Cd1 H3 O11 Te2 Tl1 U1 (space group I4/mmm) was studied in ML-r2SCAN+rVV10, where its E_coh per atom equals 4.22 eV per atom.

Within ML-r²SCAN, Ag2 Au1 Sc2 (space group C2/c) is found to have an interband contribution to ε2 at 0.5 eV of 74.